Crystal & Symmetry & System & Method & Remark & Result \\
\hline
Ba$_4$Nb$_2$O$_9$ & P$\bar{3}$m1 & - & ML-r²SCAN & - & mean electron effective mass 1.44 m_e \\
BaGe$_3$H$_8$Si$_{12}$ & P1 & - & ML-r²SCAN & - & bulk modulus 39.9 GPa \\
LaO$_9$Ta$_3$ & C2/m & fluorine atom occupying an oxygen lattice site (F$_{O}$) & ML-HSE & further charges may be stable & transition level above valence band (+1/0) 3.86 eV \\
BrI$_{10}$NpRb$_5$Tl & P$\bar{1}$ & - & ML-r2SCAN+rVV10 & - & estimated band gap 0.46 eV \\
CsMgSe$_3$Sm & Cmcm & - & ML-r2SCAN and r2SCAN+rVV10 & - & electronic permittivity 4.63 \\
AsLa$_3$N & Cmcm & nitrogen diffusion via vacancies, path: the easiest & ML-r2SCAN on a learned potential's paths & - & migration barrier 1.86 eV \\
Cu$_4$NbNi$_{15}$ & P4/mmm & - & ML-r²SCAN & - & estimated band gap 0.00 eV \\
amorphous HfO$_2$ covered by Al$_3$Pd, with 4.5 interfacial O atoms per nm² & - & - & ML-r²SCAN & a learned potential made the glass & unrelaxed work of separation 3.18 J/m² \\
P$_4$Ru & P$\bar{1}$ & iridium atom occupying a phosphorus lattice site (Ir$_{P}$) & ML-HSE & further charges may be stable & transition level above valence band (0/-1) 1.18 eV \\
CdS$_{0.25}$Se$_{0.5625}$Te$_{0.1875}$–InAs heterointerface, pseudomorphic on InAs(110) & - & - & ML-HSE06 with spin–orbit coupling & this method failed a lab check & hole barrier from the first layer into the second -0.63 eV \\
GeMgNa$_2$Se$_4$ & P$\bar{3}$1c & - & ML-HSE & - & estimated band gap 2.50 eV \\
P42/mnm MgF2(110) on Ibam Ba2ZnAs2(110) & - & - & ML-r2SCAN+rVV10 with HSE06 band edges & - & valence offset (film less substrate) -7.25 eV \\